ML-r²SCAN with HSE06 band edges predicts that H-terminated diamond(001) with a ZrPd$_{3}$ overlayer (remark: this method failed a lab check) has an electron barrier of 4.6 eV.
ML-r²SCAN with HSE06 band edges gives AlGaN$_{2}$(000-1) with an Y$_{3}$Si$_{5}$ overlayer (remark: this method failed a lab check) an electron barrier of 1.2 eV.
ML-r²SCAN with HSE06 band edges gives 4H-SiC(000-1) with an Yb overlayer (remark: this method failed a lab check) an electron barrier of 2.2 eV.
ML-r²SCAN with HSE06 band edges gives H-terminated diamond(001) with a Nb$_{2}$Se$_{3}$ overlayer (remark: this method failed a lab check) an electron barrier of 4.8 eV.
ML-r²SCAN with HSE06 band edges predicts that ZnS(110) with a ScCu$_{2}$Ga overlayer (remark: this method failed a lab check) has an electron barrier of 1.0 eV.
ML-r²SCAN with HSE06 band edges predicts that Si(110) with a PtGa$_{2}$ overlayer (remark: this method failed a lab check) has an electron barrier of 0.7 eV.
ML-r²SCAN with HSE06 band edges predicts that 3C-SiC(001) with a Rh$_{2}$P overlayer (remark: this method failed a lab check) has an electron barrier of 0.6 eV.
ML-r²SCAN with HSE06 band edges gives GaSb(110) with a NbPd$_{3}$ overlayer (remark: this method failed a lab check) an electron barrier of 0.4 eV.